Output of a DFT surrogate for materials that may not exist

Calculations on Bi8 C3 S1 in R-3m with ML-r²SCAN+rVV10 yield an estimated band gap of 0.00 eV.
With ML-r2SCAN, we obtain for the Er5Si3/Si(111) interface, with Ga segregation an interface energy of 0.36 J/m².